Wherever a method is named below, the value is a machine-learned estimate of what it would give, not a calculation or measurement. Some random noise has been added.

Turning to the interface between TiN(001) and α-cristobalite-type SiO2(001) containing 0.10 ML of S (remark: this method failed a lab check: a work of adhesion's change between two substrates), the ML-predicted r2SCAN+rVV10 work of separation amounts to 1.5 J/m2.
For S substituting for Ge in the interfacial region of Ir2Si (Co2Si type)/Ge(110) (remark: an idealized interface), the interfacial segregation energy expected from ML-predicted r2SCAN is -2.89 eV.
Within the ML-predicted HSE06 approximation, the defect-defect binding energy for the Pd_i defect and an extra Na atom between lattice sites on neighbouring sites in Al2O3 (R-3c) (remark: all defects neutral) takes the value about 1.4 eV.
Question: For a complex of one N atom in an interstitial position and the Mg-on-Si substitution at nearest-neighbour separation in 4H-SiC, what is the pair stabilization energy (energy saved by combining two neutral defects into a neutral complex) in ML-predicted HSE06? Answer: 1.63 eV.
Next is the La_Ge substitutional defect directly beside a single Y atom replacing Si in SiGe, where ML-predicted HSE06 puts the neutral binding energy (referenced to the two isolated neutral defects, positive if pairing is favoured) at 2.3 eV.
At the ML-predicted HSE06 level, the pair binding energy (neutral charge states, negative if unbound) for the Zn_Ge substitutional defect immediately neighbouring Ga substituting for Ge in germanium is 0.4 eV.
In ML-predicted HSE06, the neutral binding energy (referenced to the two isolated neutral defects, positive if pairing is favoured) associated with zinc-blende CdTe with a vacancy on the Te sublattice sitting right next to a single Mo atom replacing Cd is 0.2 eV.
The entry for the Bi(0001)/wurtzite-type ZnO(10-10) interface after the addition of F at 0.86 monolayer coverage (remark: not checked against measurements) records the ML-predicted r2SCAN relaxed work of separation (cost per unit area of detaching the film, with the impurity on the more favourable face) as about 0.5 J/m2.
Density functional theory with ML-predicted r2SCAN puts the energy of segregation (dopant at the optimal interface site minus dopant in the semiconductor) for the Cl_i defect at the SiGe(001) face beneath a layer of NiAs (NiAs type) (remark: an idealized interface) at -3.4 eV.
Modelling an extra Au atom between lattice sites and interstitial Na side by side in monoclinic HfO2 with ML-predicted HSE06, one finds that the neutral binding energy (referenced to the two isolated neutral defects, positive if pairing is favoured) is 2.9 eV.
System: Co(0001) bonded to rock salt-type TiC(110) with 13.3 atoms of H per square nanometre in between (remark: this method has passed no lab check, and failed one on pairs that react); functional: ML-predicted r2SCAN+rVV10; relaxed work of separation (impurity left on the energetically preferred surface): about 2.8 J/m2.
The table lists the ML-predicted r2SCAN+rVV10 work of separation (relaxed separated slabs minus the joined interface, per unit area, with the impurity on its preferred side) for Sb(0001) in contact with B-ended aluminium diboride-type ScB2(11-21) across an interface containing S impurities at 6.7e14 cm⁻² (remark: this method has passed no lab check, and failed one on pairs that react) as 0.39 J/m2.
Within the ML-predicted HSE06 approximation, the interstitial trapping energy (energy before capture minus energy after, neutral charge states throughout) for a vacant site bordered by one As in substitutional positions in Si after capturing an interstitial C atom takes the value about 4.6 eV.
For one C atom in place of a host Se atom adjacent to Ni at an interstitial site in bulk 2H-WSe2 (remark: all defects neutral), the ML-predicted HSE06 pair binding energy is about 1.71 eV.
The value we adopt for the ML-predicted r2SCAN minimum segregation energy (interface minus semiconductor interior, at the most favourable site) of the N_Si substitutional defect at the boundary between Si(001) and a film of amorphous Nb2O5 (remark: an idealized interface; a learned potential made the glass) is about -2.4 eV.
With the ML-predicted HSE06 functional, the binding energy for the nearest-neighbour configuration of Zn on the Si sublattice and Au substituting for Si in Si (Fd-3m) (remark: all defects neutral) works out to about 0.68 eV.
ML-predicted HSE06 predicts the neutral-pair binding energy for substitutional Se on the Si site immediately neighbouring Zr at an interstitial site in silicon to be 0.8 eV.
